A fitted model's guesses:

amorphous Sc42Si37Cu21 oxide
functional: ML-DFT-r2SCAN
remark: a learned potential made the glass
formation energy per atom: -3.0 eV/atom

amorphous Mg58Al16Sr15Se11 oxide
functional: ML-DFT-r2SCAN
remark: a learned potential made the glass
formation energy per atom: -2.9 eV/atom

amorphous arsenic-selenium (29 at.% As and 71 at.% Se)
functional: ML-r2SCAN+D3
remark: a learned potential made the glass
formation energy per atom: 0.0 eV/atom

amorphous Si86Cd14 oxynitride with 35% N
functional: ML-DFT-r2SCAN
remark: a learned potential made the glass
formation energy per atom: -2.1 eV/atom

amorphous Ge38Sb22Se33Te7
functional: ML-r2SCAN+D3
remark: a learned potential made the glass
formation energy per atom: 0.0 eV/atom

amorphous Te90Al5Sr5 oxynitride with 6% N
functional: ML-DFT-r2SCAN
remark: a learned potential made the glass
formation energy per atom: -1.5 eV/atom

amorphous Y18Si12.9Al8.2O51.7N9.1
functional: ML-DFT-r2SCAN
remark: a learned potential made the glass
formation energy per atom: -3.1 eV/atom

amorphous Ta15.3Si9.6Al7O68.1
functional: ML-DFT-r2SCAN
remark: a learned potential made the glass
formation energy per atom: -3.0 eV/atom

amorphous Al18.7Si13.1Ti8O40.4N19.9
functional: ML-DFT-r2SCAN
remark: a learned potential made the glass
formation energy per atom: -2.4 eV/atom

amorphous gallium-antimony-selenium-sulfur (7 at.% Ga, 9 at.% Sb, 70 at.% Se and 14 at.% S)
functional: ML-r2SCAN+D3
remark: a learned potential made the glass
formation energy per atom: -0.1 eV/atom

amorphous La66Si34 oxynitride with 20% N
functional: ML-DFT-r2SCAN
remark: a learned potential made the glass
formation energy per atom: -3.0 eV/atom

amorphous germanium-antimony-selenium (10 at.% Ge, 11 at.% Sb and 79 at.% Se)
functional: ML-r2SCAN+D3
remark: a learned potential made the glass
formation energy per atom: -0.1 eV/atom

amorphous As93Ti7 oxynitride with 26% N
functional: ML-DFT-r2SCAN
remark: a learned potential made the glass
formation energy per atom: -1.5 eV/atom

amorphous Y28.7Si6Sr5.2O60.2
functional: ML-DFT-r2SCAN
remark: a learned potential made the glass
formation energy per atom: -3.5 eV/atom

amorphous Sb77Al23 oxynitride with 33% N
functional: ML-DFT-r2SCAN
remark: a learned potential made the glass
formation energy per atom: -1.4 eV/atom

amorphous Ge16Si27Ga10S42Se5
functional: ML-r2SCAN+D3
remark: a learned potential made the glass
formation energy per atom: -0.3 eV/atom

amorphous gallium-germanium-silicon-selenium (6 at.% Ga, 12 at.% Ge, 5 at.% Si and 77 at.% Se)
functional: ML-r2SCAN+D3
remark: a learned potential made the glass
formation energy per atom: -0.2 eV/atom

amorphous Si16Al11.2Ta6.8O65.9
functional: ML-DFT-r2SCAN
remark: a learned potential made the glass
formation energy per atom: -3.0 eV/atom

amorphous Si15.4Y15.4Sr10.8O45.5N12.8
functional: ML-DFT-r2SCAN
remark: a learned potential made the glass
formation energy per atom: -2.9 eV/atom

amorphous As21Sb14Ga31Te34
functional: ML-r2SCAN+D3
remark: a learned potential made the glass
formation energy per atom: -0.2 eV/atom

amorphous germanium-silicon-tellurium (10 at.% Ge, 14 at.% Si and 76 at.% Te)
functional: ML-r2SCAN+D3
remark: a learned potential made the glass
formation energy per atom: 0.1 eV/atom

amorphous silicon-arsenic-selenium (9 at.% Si, 31 at.% As and 60 at.% Se)
functional: ML-r2SCAN+D3
remark: a learned potential made the glass
formation energy per atom: -0.1 eV/atom

amorphous germanium-arsenic-tellurium-selenium (10 at.% Ge, 17 at.% As, 64 at.% Te and 9 at.% Se)
functional: ML-r2SCAN+D3
remark: a learned potential made the glass
formation energy per atom: 0.1 eV/atom

amorphous Si13Ta13Y11.2O37.7N25.1
functional: ML-DFT-r2SCAN
remark: a learned potential made the glass
formation energy per atom: -2.4 eV/atom

amorphous La49Si47Ti4 oxynitride with 26% N
functional: ML-DFT-r2SCAN
remark: a learned potential made the glass
formation energy per atom: -2.8 eV/atom

amorphous Al39Si34Sc27 oxide
functional: ML-DFT-r2SCAN
remark: a learned potential made the glass
formation energy per atom: -3.2 eV/atom

amorphous germanium-tellurium-selenium (31 at.% Ge, 10 at.% Te and 59 at.% Se)
functional: ML-r2SCAN+D3
remark: a learned potential made the glass
formation energy per atom: -0.1 eV/atom

amorphous Si18.5Sc10.8Mg6.2Ti3.1O52.8N8.6
functional: ML-DFT-r2SCAN
remark: a learned potential made the glass
formation energy per atom: -2.9 eV/atom

amorphous germanium-silicon-selenium (9 at.% Ge, 15 at.% Si and 76 at.% Se)
functional: ML-r2SCAN+D3
remark: a learned potential made the glass
formation energy per atom: -0.2 eV/atom

amorphous Si34.5Al2.6O42.8N20.1
functional: ML-DFT-r2SCAN
remark: a learned potential made the glass
formation energy per atom: -2.2 eV/atom

amorphous Sb56La38Y6 oxide
functional: ML-DFT-r2SCAN
remark: a learned potential made the glass
formation energy per atom: -2.5 eV/atom

amorphous gallium-germanium-antimony-sulfur (13 at.% Ga, 16 at.% Ge, 30 at.% Sb and 41 at.% S)
functional: ML-r2SCAN+D3
remark: a learned potential made the glass
formation energy per atom: -0.2 eV/atom